Estimates for ideal, clean interfaces

Pm-3m ScAl3(111) on P63/mmc Zn(0001)
functional: surrogate r²SCAN+rVV10
interfacial work of separation: 1.6 J/m²

C2/m Ni3Sn4(100) on Fm-3m Ag(110)
functional: surrogate r²SCAN+rVV10
interfacial work of separation: 2.3 J/m²

FeCo (110) (Pm-3m) grown on CrSb (10-10) (P6_3/mmc)
functional: surrogate r²SCAN+rVV10
interfacial work of separation: 3.2 J/m²

GaP (110) (F-43m) grown on CaMg2As2 (0001) (P-3m1)
functional: surrogate r²SCAN+rVV10
interfacial work of separation: 0.8 J/m²

P6/mmm YCu5(0001) on Pnma MoGe2(100)
functional: surrogate r²SCAN+rVV10
interfacial work of separation: 3.2 J/m²

Ti3AlC (111) (Pm-3m) grown on PrB6 (111) (Pm-3m)
functional: surrogate r²SCAN+rVV10
interfacial work of separation: 3.9 J/m²

TaC (100) (Fm-3m) grown on NbTe4 (100) (P4/mcc)
functional: surrogate r²SCAN+rVV10
interfacial work of separation: 0.8 J/m²

Si2N2O (010) (Cmc2_1) grown on SiO2 (101) (P4_12_12)
functional: surrogate r²SCAN+rVV10
interfacial work of separation: 2.8 J/m²

Pm-3m TiTc(100) on Im-3m Cr(100)
functional: surrogate r²SCAN+rVV10
interfacial work of separation: 4.9 J/m²

Ti3AlN (110) (Pm-3m) grown on Mo2N (001) (I4_1/amd)
functional: surrogate r²SCAN+rVV10
interfacial work of separation: 4.7 J/m²

R-3 Mo3Te4(01-12) on Fm-3m Pd(111)
functional: surrogate r²SCAN+rVV10
interfacial work of separation: 1.6 J/m²

P63/mcm Ta5N6(0001) on Pnma YFeO3(110)
functional: surrogate r²SCAN+rVV10
remark: this method failed a lab check: work of separation
interfacial work of separation: 3.4 J/m²

MgPd (110) (Pm-3m) grown on YRh2 (110) (Fd-3m)
functional: surrogate r²SCAN+rVV10
interfacial work of separation: 2.8 J/m²

CoSi2 (110) (Fm-3m) grown on PrCd (100) (Pm-3m)
functional: surrogate r²SCAN+rVV10
interfacial work of separation: 3.1 J/m²

R-3m HgIn(01-12) on P4/mbm V3B2(100)
functional: surrogate r²SCAN+rVV10
interfacial work of separation: 2.6 J/m²

P63/mmc Ti3SiC2(0001) on Pnma NaMgF3(010)
functional: surrogate r²SCAN+rVV10
remark: this method failed a lab check: work of separation
interfacial work of separation: 1.2 J/m²

Pm-3m VIr3(111) on P63mc AlN(0001)B
functional: surrogate r²SCAN+rVV10
remark: this method failed a lab check: work of separation
interfacial work of separation: 2.8 J/m²

BaZrO3 (110) (Pm-3m) grown on Y2Ti2O7 (110) (Fd-3m)
functional: surrogate r²SCAN+rVV10
interfacial work of separation: 1.5 J/m²

BaSnF6 (01-12) (R-3) grown on AgLaOS (102) (P4/nmm)
functional: surrogate r²SCAN+rVV10
interfacial work of separation: 0.6 J/m²

Pm-3m CoGa(110) on P63/mmc VP(10-10)
functional: surrogate r²SCAN+rVV10
interfacial work of separation: 2.8 J/m²

HfSe2 (0001) (P-3m1) grown on MgAl2Se4 (0001) (R-3m)
functional: surrogate r²SCAN+rVV10
interfacial work of separation: 0.3 J/m²

Ti(0001) on KBr(110) (rock salt structure)
functional: surrogate r²SCAN+rVV10
remark: this method failed a lab check: a work of adhesion's change between two substrates
interfacial work of separation: 0.7 J/m²

Pmmn CuTe(001) on R-3c LaAlO3(01-12)
functional: surrogate r²SCAN+rVV10
remark: this method failed a lab check: work of separation
interfacial work of separation: 0.3 J/m²

TiAlN2 (110) (P4/mmm) [rock salt (100)] grown on W (110) (Im-3m)
functional: surrogate r²SCAN+rVV10
interfacial work of separation: 2.6 J/m²

CaAg (001) (Cmcm) grown on CsCl (110) (Pm-3m)
functional: surrogate r²SCAN+rVV10
remark: this method failed a lab check: work of separation
interfacial work of separation: 0.6 J/m²

HfH2 (112) (I4/mmm) grown on Ni3S2 (10-11) (R32)
functional: surrogate r²SCAN+rVV10
interfacial work of separation: 2.2 J/m²

MgS (100) (Fm-3m) grown on CuCl (110) (F-43m)
functional: surrogate r²SCAN+rVV10
interfacial work of separation: 0.5 J/m²

Fm-3m HfN(100) on F-43m CdTe(100)
functional: surrogate r²SCAN+rVV10
remark: this method failed a lab check: work of separation
interfacial work of separation: 1 J/m²

MnGa (001) (P4/mmm) grown on YAlO3 (001) (Pnma)
functional: surrogate r²SCAN+rVV10
remark: this method failed a lab check: work of separation
interfacial work of separation: 1.6 J/m²

Lu (0001) (P6_3/mmc) grown on Ni3Sn4 (20-1) (C2/m)
functional: surrogate r²SCAN+rVV10
interfacial work of separation: 3.1 J/m²

Co2FeAl (100) (Fm-3m) grown on YZn (100) (Pm-3m)
functional: surrogate r²SCAN+rVV10
interfacial work of separation: 3.6 J/m²

LaZn5 (10-10) (P6/mmm) grown on Mo2B (001) (I4/mcm)
functional: surrogate r²SCAN+rVV10
interfacial work of separation: 3.4 J/m²